Calculated results with some random noise added

Within approximate HSE06, a nearest-neighbor pair of an oxygen interstitial and carbon on the silicon site in 4H-SiC (space group P63mc) (remark: C_Si–O_i(+1) can rearrange into a lower defect; C_Si–O_i can rearrange into a lower defect) is found to have a ε(+1/0) − E_V of 1.44 eV.